Ca<sub>2</sub>ZrMoO<sub>6</sub> in P2<sub>1</sub>/c / ML-r2SCAN+U and HSE06 / static dielectric constant 25
Al0.5625Ga0.4375As0.9375Sb0.0625/AlAs0.25P0.75 on GaAs(001) / ML-HSE06 + SOC (remark: this method failed a lab check) / hole barrier from the first layer into the second 0.7 eV
Rb3NdSb2O6 in P-3m1 / ML-DFT (r2SCAN) / shear modulus 25 GPa
In<sub>0.875</sub>Al<sub>0.125</sub>As<sub>0.875</sub>Sb<sub>0.125</sub>/GaAs<sub>1−x</sub>Sb<sub>x</sub> (x = 0.3125) heterostructure grown on InAs<sub>0.1875</sub>P<sub>0.8125</sub>(001) / ML-HSE06 + SOC (remark: this method failed a lab check) / hole barrier from the first layer into the second -0.2 eV
Y3BiO3 in C2/m, Cr on Y's site / ML-r2SCAN with HSE06 band edges (remark: further charges may be stable) / transition level above valence band (0/-1) 0.1 eV
Be<sub>2</sub>SnO<sub>4</sub> in P2<sub>1</sub>/c, Be diffusion via vacancies, ion charge: 2, path: the easiest / ML-HSE06 on a learned potential's paths / migration barrier 1.9 eV
K3NaO in Pm-3m, (211) surface / an ML model of the study of adsorption in HSE06 (starting from r2SCAN+rVV10's structures) / adsorption energy of CO by HSE06 -0.5 eV
Li6Hg3Tl in P21/m, (010) surface / ML-DFT (r2SCAN) / surface energy 0.6 J/m²
Hf<sub>2</sub>BeSi<sub>2</sub> in P4/mbm, (310) facet / ML-DFT (r2SCAN) / surface energy 2.0 J/m²
Ba4Ir3GeO12 in I4mm, neutral Ba vacancy, Ba-rich / ML-DFT (r2SCAN) / formation energy 7.0 eV
Mo3V on amorphous ZrO2 / ML-DFT (r2SCAN) (remark: a learned potential made the glass; this method failed a lab check) / effective work function 4.0 eV
Si16PH15WN2 in C2/c, (110) surface / ML-DFT (r2SCAN) / surface energy 0.2 J/m²